Surrogate-model predictions (not first-principles results).

When a Tl3Pt/amorphous ZrO2 stack is calculated with ML-r2SCAN (remark: a learned potential made the glass; this method failed a lab check), the eWF is 3.9 eV.
When the Ni impurity in Ir at T = 400 K is calculated with ML-r2SCAN, the Gibbs energy of GB segregation is -0.2 eV.
When Ba6SiSe4O16 (P-1) (at 300 K) is calculated with ML-r2SCAN, the lattice thermal conductivity without isotope scattering is 0.8 W/mK.
When SrCuAs(10-10) [P63/mmc] with a BP(110) [F-43m] overlayer is calculated with ML-r2SCAN+rVV10 with HSE06 band edges, the valence band offset of BP with respect to SrCuAs is -1.1 eV.